According to ML-r2SCAN, amorphous germanium-tellurium-selenium (57 at.% Ge, 6 at.% Te and 37 at.% Se) (remark: a learned potential made the glass) has a static k value of 23.
At the ML-r2SCAN+rVV10 level, NaKB₂Cl₈ (R-3, no. 148) shows a heat of formation of -1.6 eV/atom.
At the ML-r2SCAN level, Au₃Rh₃GaAl₂ (P4/nmm, no. 129) shows an unscreened plasma frequency of 4.7 eV.
According to ML-r2SCAN, Os₄Sc₃La(100) surface (Im-3m, no. 229) has a surface energy γ of 1.4 J m⁻².
At the ML-r2SCAN level, Ta₂Mg₃O₈ (C2/c, no. 15) (remark: without LO-TO splitting) shows a highest optical phonon frequency at Γ of 839 cm⁻¹.
At the ML-r2SCAN+rVV10 with HSE06 band edges level, FeB-type ZrGe (110) deposited on cubic Ca₃SnO (110) (remark: this method failed a lab check) shows an n-type Schottky barrier of 0.6 eV.
According to ML-r2SCAN, Ta₂SnO₆ (P4, no. 75) has a heat of formation of -2.7 eV/atom.
According to ML-r2SCAN+rVV10, the rhombohedral As (0001)/hexagonal PtSb (10-10) interface, fit 3 (remark: this method failed a lab check) has a work per unit area to separate the interface into two free surfaces of 0.5 J m⁻².